{"compound": "1L zirconium diselenide on a gold (111) electrode", "method": "ML-r2SCAN+rVV10 with HSE06 band edges", "remark": "this method failed a lab check", "electron barrier [eV]": 0.3}
{"compound": "Ca3Sr2Zn9", "space_group": "Immm", "method": "ML-DFT-r2SCAN", "shear modulus [GPa]": 20}